These calculated values have been blurred a little, so none is exact

{"formula": "baddeleyite-type hafnium(IV) oxide", "case": "Mg_Hf-C_O associate", "xc": "approximate HSE06 hybrid DFT", "binding energy (positive if they attract) (C_O(0) + Mg_Hf(-2) → C_O–Mg_Hf(-2)) [eV]": 0.12}
{"formula": "3C-SiC", "sg": "F-43m", "case": "B on C's site next to P on Si's site", "xc": "approximate HSE06 hybrid DFT", "binding energy (positive if they attract) (B_C(-1) + P_Si(+1) → B_C–P_Si(0)) [eV]": 0.76}
{"formula": "anatase TiO2", "sg": "I41/amd", "case": "F on O's site next to Nb on Ti's site", "xc": "approximate HSE06 hybrid DFT", "binding energy (positive if they attract) (Fermi level at the conduction band's bottom) [eV]": -0.37}
{"formula": "diamond cubic Si", "sg": "Fd-3m", "case": "vacancy of Si next to a vacancy of Si", "xc": "approximate HSE06 hybrid DFT", "binding energy (positive if they attract) (Fermi level at mid-gap) [eV]": 2.34}
{"formula": "HfZrO4 (hafnium zirconate)", "sg": "Pc", "case": "Vac_O-F_O associate, compositionally ordered alloy", "xc": "approximate HSE06 hybrid DFT", "binding energy (positive if they attract) (F_O(+1) + v_O(+1) → F_O–v_O(+2)) [eV]": -0.17}
{"formula": "zinc-blende SiGe", "sg": "F-43m", "case": "Ga on Si's site next to interstitial F, an ordered alloy", "xc": "approximate HSE06 hybrid DFT", "remark": "Ga_Si–F_i can rearrange into a lower defect; F_i can rearrange into a lower defect", "binding energy (positive if they attract) (Fermi level at the conduction band's bottom) [eV]": -0.32}
{"formula": "monoclinic gallium sesquioxide", "case": "Ga_i-S_O associate", "xc": "approximate HSE06 hybrid DFT", "remark": "S_O–Ga_i(+7) may not be converged; S_O(+4) may not be converged; the host may rearrange around S_O(+4)", "binding energy (positive if they attract) (Fermi level at the host's own trapped hole's level) [eV]": -2.45}
{"formula": "hafnon (hafnium(IV) silicate)", "case": "N_O-F_O associate", "xc": "approximate HSE06 hybrid DFT", "remark": "F_O–N_O(+5) may not be converged; the host may rearrange around F_O–N_O(+5)", "binding energy (positive if they attract) (F_O(+1) + N_O(+4) → F_O–N_O(+5)) [eV]": -1.02}
{"formula": "sinoite (disilicon dinitride oxide)", "case": "H_i-O_N associate", "xc": "approximate HSE06 hybrid DFT", "remark": "the host may rearrange around O_N–H_i(-2)", "binding energy (positive if they attract) (O_N(-1) + H_i(-1) → O_N–H_i(-2)) [eV]": -0.32}
{"formula": "alpha-quartz silicon(IV) oxide", "sg": "P3221", "case": "S_O-N_O associate", "xc": "approximate HSE06 hybrid DFT", "binding energy (positive if they attract) (N_O(0) + S_O(0) → N_O–S_O(0)) [eV]": 0}
{"formula": "zinc-blende boron monoarsenide", "case": "Vac_As-Si_As associate", "xc": "approximate HSE06 hybrid DFT", "remark": "Si_As–v_As(-1) can rearrange into a lower defect; v_As(0) can rearrange into a lower defect", "binding energy (positive if they attract) (Si_As(-1) + v_As(0) → Si_As–v_As(-1)) [eV]": -0.08}
{"formula": "hexagonal lanthanum sesquioxide", "sg": "P-3m1", "case": "Vac_O-Y_La associate", "xc": "approximate HSE06 hybrid DFT", "binding energy (positive if they attract) (Y_La(0) + v_O(0) → Y_La–v_O(0)) [eV]": 0.13}
{"formula": "cubic diamond (carbon)", "case": "S_C-B_C associate", "xc": "approximate HSE06 hybrid DFT", "binding energy (positive if they attract) (Fermi level at the valence band's top) [eV]": 3.13}
{"formula": "InGaZnO4", "sg": "P2/m", "case": "Sn on Ga's site next to interstitial O, an ordered alloy", "xc": "approximate HSE06 hybrid DFT", "binding energy (positive if they attract) (between neutral defects) [eV]": 0.06}
{"formula": "diamond-cubic germanium", "sg": "Fd-3m", "case": "Vac_Ge-N_Ge associate", "xc": "approximate HSE06 hybrid DFT", "binding energy (positive if they attract) (between neutral defects) [eV]": 2}
{"formula": "CuAu-I ordered GaInAs2", "sg": "P-4m2", "case": "Vac_In-Zn_Ga associate, compositionally ordered alloy", "xc": "approximate HSE06 hybrid DFT", "remark": "Zn_Ga–v_In(0) can rearrange into a lower defect; the host may rearrange around Zn_Ga–v_In(0); v_In can rearrange into a lower defect", "binding energy (positive if they attract) (between neutral defects) [eV]": 0.15}
{"formula": "wurtzite aluminium nitride", "sg": "P63mc", "case": "S_N-Hf_Al associate", "xc": "approximate HSE06 hybrid DFT", "binding energy (positive if they attract) (Hf_Al(+1) + S_N(+1) → Hf_Al–S_N(+2)) [eV]": -0.72}
{"formula": "theta-aluminum(III) oxide", "case": "F_O-F_O associate", "xc": "approximate HSE06 hybrid DFT", "binding energy (positive if they attract) (F_O(-1) + F_O(-1) → F_O–F_O(-2)) [eV]": 1.08}
{"formula": "molybdenite (moly disulfide)", "sg": "P63/mmc", "case": "H_i-Vac_S associate", "xc": "approximate HSE06 hybrid DFT", "binding energy (positive if they attract) (v_S(0) + H_i(+1) → v_S–H_i(+1)) [eV]": 1.09}
{"formula": "zinc-blende gallium monophosphide", "sg": "F-43m", "case": "Vac_Ga-S_P associate", "xc": "approximate HSE06 hybrid DFT", "remark": "v_Ga can rearrange into a lower defect", "binding energy (positive if they attract) (S_P(+1) + v_Ga(-3) → S_P–v_Ga(-2)) [eV]": 1.96}
{"formula": "m-zirconium(IV) oxide", "case": "Vac_Zr-Ge_Zr associate", "xc": "approximate HSE06 hybrid DFT", "remark": "Ge_Zr–v_Zr(-6) may not be converged; v_Zr can rearrange into a lower defect", "binding energy (positive if they attract) (Ge_Zr(-2) + v_Zr(-4) → Ge_Zr–v_Zr(-6)) [eV]": -0.66}
{"formula": "wurtzite zinc monoxide", "sg": "P63mc", "case": "Vac_Zn-Vac_Zn associate", "xc": "approximate HSE06 hybrid DFT", "remark": "v_Zn–v_Zn(-4) may not be converged", "binding energy (positive if they attract) (v_Zn(-2) + v_Zn(-2) → v_Zn–v_Zn(-4)) [eV]": -1.42}
{"formula": "zinc-blende GaSb", "sg": "F-43m", "case": "Si on Sb's site next to Zn on Ga's site", "xc": "approximate HSE06 hybrid DFT", "binding energy (positive if they attract) (between neutral defects) [eV]": -0.66}
{"formula": "2H-WS2", "sg": "P63/mmc", "case": "O on S's site next to Ta on W's site", "xc": "approximate HSE06 hybrid DFT", "binding energy (positive if they attract) (Fermi level at the conduction band's bottom) [eV]": 0.28}
{"formula": "wurtzite GaN", "sg": "P63mc", "case": "P on N's site next to interstitial F", "xc": "approximate HSE06 hybrid DFT", "remark": "F_i can rearrange into a lower defect", "binding energy (positive if they attract) (between neutral defects) [eV]": 0.2}
{"formula": "tetragonal strontium titanium trioxide", "sg": "I4/mcm", "case": "Na_Sr-Na_Sr associate", "xc": "approximate HSE06 hybrid DFT", "remark": "sensitive to the host's soft mode; the perfect host can distort, which the reference lacks; the host may rearrange around Na_Sr–Na_Sr(0)", "binding energy (positive if they attract) (between neutral defects) [eV]": 0.54}
{"formula": "beta-trisilicon tetranitride", "sg": "P63/m", "case": "P_Si-P_Si associate", "xc": "approximate HSE06 hybrid DFT", "binding energy (positive if they attract) (Fermi level at the valence band's top) [eV]": -0.72}
{"formula": "zinc-blende gallium monoarsenide", "case": "Vac_As-B_Ga associate", "xc": "approximate HSE06 hybrid DFT", "remark": "B_Ga–v_As can rearrange into a lower defect; v_As can rearrange into a lower defect", "binding energy (positive if they attract) (B_Ga(0) + v_As(+3) → B_Ga–v_As(+3)) [eV]": 0.24}
{"formula": "tetragonal rutile tin(IV) oxide", "case": "H_i-N_O associate", "xc": "approximate HSE06 hybrid DFT", "binding energy (positive if they attract) (N_O(-1) + H_i(+1) → N_O–H_i(0)) [eV]": 1.82}
{"formula": "2H-WSe2", "sg": "P63/mmc", "case": "Nb on W's site next to a vacancy of W", "xc": "approximate HSE06 hybrid DFT", "binding energy (positive if they attract) (between neutral defects) [eV]": -0.24}